Task: estimate the ML-r2SCAN+U and HSE06 result for YNiPoO6 (space group C2).
Answer: optical permittivity ε_opt 5.02

Q: What does ML-DFT-HSE06 give for SnGe7P16 (space group P2/m)?
A: The optical permittivity ε_opt is 9.6.

Q: What does ML-DFT-r2SCAN give for tetragonal CuLiO2 (space group I-42d)?
A: The optical permittivity ε_opt is 7.15.

Q: What does ML-DFT-r2SCAN give for triclinic InAsO4·H2O (space group P-1)?
A: The electronic contribution to the dielectric constant from r2SCAN is 3.09.

Task: estimate the ML-DFT-HSE06 result for monoclinic Zr3SnO8 (space group P2).
Answer: optical permittivity ε_opt 4.24

Q: What does ML-DFT-HSE06 give for KGaW2O8 (space group P2/c)?
A: The optical permittivity ε_opt is 3.70.

Task: estimate the ML-DFT-HSE06 result for monoclinic GdLuGaAlO6 (space group P21).
Answer: optical permittivity ε_opt 3.93

Q: What does ML-r2SCAN+U+rVV10 and HSE06 give for hexagonal Sr6Cr5Mo9O36 (space group P63mc)?
A: The optical permittivity ε_opt is 5.14.

Task: estimate the ML-DFT-r2SCAN result for tetragonal ZnBr2 (space group I-42d).
Answer: electronic contribution to the dielectric constant from r2SCAN 3.47

Task: estimate the ML-DFT-HSE06 result for orthorhombic Mg2FeGe3F12 (space group C222).
Answer: optical permittivity ε_opt 2.39

Task: estimate the ML-r2SCANh result for tetragonal BaPb3Ti4O12 (space group P4/mmm).
Answer: optical permittivity ε_opt 6.31

Task: estimate the ML-DFT-HSE06 result for orthorhombic H8C3N2O8 (space group Cmce).
Answer: optical permittivity ε_opt 2.32

Q: What does ML-r2SCAN+U and HSE06 give for monoclinic Zn2TaMoO6 (space group P21/m)?
A: The optical permittivity ε_opt is 5.11.

Task: estimate the ML-DFT-HSE06 result for K3Ce2YS6 (space group C2/m).
Answer: optical permittivity ε_opt 4.07

Task: estimate the ML-DFT-HSE06 result for NiLa2Po3O10 (space group Cmcm).
Answer: optical permittivity ε_opt 5.27

Q: What does ML-DFT-HSE06 give for trigonal Cs3As2I9 (space group P-3m1)?
A: The optical permittivity ε_opt is 5.70.

Task: estimate the ML-r2SCANh result for triclinic FeSb4O12 (space group P1).
Answer: optical permittivity ε_opt 4.63

Task: estimate the ML-DFT-HSE06 result for cubic BaMgNiH4 (space group P213).
Answer: optical permittivity ε_opt 6.04

Task: estimate the ML-DFT-r2SCAN result for Sr4LiAc2AgF16 (space group C2).
Answer: optical permittivity ε_opt 2.34

Task: estimate the ML-DFT-HSE06 result for monoclinic Gd2NbCo2SeO12 (space group Cm).
Answer: optical permittivity ε_opt 5.01

Q: What does ML-r2SCAN and r2SCAN+rVV10 give for monoclinic Al2P2Pt3Se11 (space group P21)?
A: The optical permittivity ε_opt is 8.5.

Task: estimate the ML-DFT-r2SCAN result for monoclinic HfZr10TiO24 (space group P2).
Answer: electronic contribution to the dielectric constant from r2SCAN 5.02

Q: What does ML-DFT-r2SCAN give for triclinic BaSi7P10 (space group P1)?
A: The optical permittivity ε_opt is 10.0.

Q: What does ML-r2SCAN and r2SCAN+rVV10 give for cubic Ca12Bi4PN3 (space group Im-3m)?
A: The optical permittivity ε_opt is 10.4.

Q: What does ML-DFT-r2SCAN give for hexagonal CrN2 (space group P63/mmc)?
A: The optical permittivity ε_opt is 24.9.

Q: What does ML-DFT-r2SCAN give for monoclinic Mg6NbSb2N9 (space group C2/m)?
A: The electronic contribution to the dielectric constant from r2SCAN is 6.54.

Task: estimate the ML-r2SCANh result for monoclinic NaEuP2O7 (space group P21/c).
Answer: optical permittivity ε_opt 2.71

Task: estimate the ML-DFT-HSE06 result for monoclinic Mg2CdSe3 (space group Cc).
Answer: optical permittivity ε_opt 4.74

Task: estimate the ML-DFT-r2SCAN result for cubic Sc4TeSeS5 (space group Im-3m).
Answer: optical permittivity ε_opt 9.4

Q: What does ML-DFT-r2SCAN give for orthorhombic HgNb2O6 (space group Pbcn)?
A: The electronic contribution to the dielectric constant from r2SCAN is 5.40.

Task: estimate the ML-r2SCAN and r2SCAN+rVV10 result for orthorhombic Ag2ZrTe3 (space group Cmc21).
Answer: optical permittivity ε_opt 11.0

Q: What does ML-DFT-HSE06 give for Ba4Mg3F14 (space group P-62m)?
A: The optical permittivity ε_opt is 2.23.